## TiRu<sub>2</sub> intermetallic [P4/mmm, no. 123]
ML-DFT (r2SCAN) results
ε<sub>2</sub>^inter(0.75 eV): 49.9

## La<sub>2</sub>Y<sub>3</sub>V<sub>3</sub>Ga<sub>4</sub>Si<sub>10</sub> [P2/m, no. 10]
ML-DFT (r2SCAN) results
ε<sub>2</sub>^inter(0.75 eV): 32.9

## Ti<sub>2</sub>V<sub>2</sub>BiC<sub>2</sub>N [Cm, no. 8]
ML-DFT (r2SCAN) results
ε<sub>2</sub>^inter(0.75 eV): 50.1

## Sc<sub>32</sub>Ag<sub>21</sub>P<sub>8</sub>H<sub>3</sub> [I-42m, no. 121]
ML-DFT (r2SCAN) results
ε<sub>2</sub>^inter(0.75 eV): 43.9